Estimates for ideal, clean interfaces

Compound	Method	Remark	Result
Fm-3m Pb(100) on P-3m1 SrMg2N2(10-11)	ML-estimated r2SCAN+rVV10	this method failed a lab check: work of separation	interface separation energy 0.69 J/m²
TiAl(101) on Ta-ended Ta2AlC(0001) (211 MAX structure)	ML-estimated r2SCAN+rVV10	this method has passed no lab check, and failed one on pairs that react	work of interfacial separation per unit area 4.42 J/m²
ScRh$_3$(100) (Pm-3m) on top of CoSi$_2$(111) (Fm-3m)	ML-estimated r2SCAN+rVV10	-	interface separation energy 4.58 J/m²
P63/mmc Ti(10-10) on Fm-3m NdTe(100)	ML-estimated r2SCAN+rVV10	-	interface separation energy 2.21 J/m²
Th$_2$N$_2$Te(102) (I4/mmm) on top of Ca$_2$PI(0001) (R-3m)	ML-estimated r2SCAN+rVV10	-	interface separation energy 0.31 J/m²
BaO(100) (Fm-3m) on top of AcOBr(001) (P4/nmm)	ML-estimated r2SCAN+rVV10	-	interface separation energy 0.16 J/m²
InBi(102) (P4/nmm) on top of AgGaTe$_2$(110) (I-42d)	ML-estimated r2SCAN+rVV10	this method failed a lab check: work of separation	interface separation energy 0.43 J/m²
Pm-3m ScPt3(111) on P4/mbm Hf3Si2(110)	ML-estimated r2SCAN+rVV10	-	interface separation energy 4.63 J/m²
SrMg$_2$As$_2$(0001) (P-3m1) on top of GaP(111)A (F-43m)	ML-estimated r2SCAN+rVV10	-	interface separation energy 1.09 J/m²
AlGaN$_2$(110) (Pmc2$_1$) [wurtzite (10-10)] on top of RbAlF$_4$(100) (P4/mbm)	ML-estimated r2SCAN+rVV10	-	interface separation energy 1.31 J/m²
BaTiO$_3$(100) (P4mm) on top of FeP$_2$(101) (Pnnm)	ML-estimated r2SCAN+rVV10	-	interface separation energy 1.91 J/m²
Pb(111) (Fm-3m) on top of CsBr(110) (Pm-3m)	ML-estimated r2SCAN+rVV10	this method failed a lab check: work of separation	interface separation energy 0.28 J/m²
AgBr(100) (Fm-3m) on top of ZnSe(110) (F-43m)	ML-estimated r2SCAN+rVV10	-	interface separation energy 0.38 J/m²
P6/mmm YCu5(10-10) on Fm-3m Pt(111)	ML-estimated r2SCAN+rVV10	-	interface separation energy 4.52 J/m²
I4/mcm Fe2B(001) on Fm-3m DyH2(110)	ML-estimated r2SCAN+rVV10	-	interface separation energy 2.63 J/m²
Au(001)/rock salt-structured VC(110)	ML-estimated r2SCAN+rVV10	this method has passed no lab check, and failed one on pairs that react	work of interfacial separation per unit area 2.85 J/m²
BaTiO$_3$(110) (P4mm) on top of Cu$_2$S(100) (P4$_3$2$_1$2)	ML-estimated r2SCAN+rVV10	-	interface separation energy 0.69 J/m²
GaSb(111)A (F-43m) on top of Li$_3$P(10-10) (P6$_3$/mmc)	ML-estimated r2SCAN+rVV10	-	interface separation energy 1 J/m²
V$_3$Ge(100) (Pm-3n) on top of MgS(100) (Fm-3m)	ML-estimated r2SCAN+rVV10	this method failed a lab check: work of separation	interface separation energy 1.17 J/m²
Fm-3m Rh(111) on P63/mmc VP(10-10)	ML-estimated r2SCAN+rVV10	-	interface separation energy 3.98 J/m²
Pd$_2$B(010) (Pnnm) on top of NbPd$_3$(001) (I4/mmm)	ML-estimated r2SCAN+rVV10	-	interface separation energy 3.58 J/m²
Nb$_2$Se$_9$(001) (P-1) on top of ZnSe(110) (F-43m)	ML-estimated r2SCAN+rVV10	-	interface separation energy 0.3 J/m²
Zr$_2$Si(001) (I4/mcm) on top of Cu(111) (Fm-3m)	ML-estimated r2SCAN+rVV10	-	interface separation energy 3.41 J/m²
Pm-3m Ni3Ge(100) on I4/mmm CaO2(001)	ML-estimated r2SCAN+rVV10	this method failed a lab check: work of separation	interface separation energy 4.21 J/m²